C7H11N3O (P21/m)
functional: ML-r2SCAN+rVV10
heat of formation: -0.17 eV per atom

RbCdScCl6 (P-31c)
functional: ML-r2SCAN+rVV10
heat of formation: -2.12 eV per atom